Estimated by a model fitted to DFT

[ML-predicted r²SCAN+rVV10] I4/mmm NbGa3(001) on P-3m1 BaMg2P2(10-11) (remark: this method failed a lab check: work of separation): work of separation = 1.09 J/m²
[ML-predicted r²SCAN+rVV10] Tm2O2S(0001) on a CsS(101) substrate: work of separation = 0.26 J/m²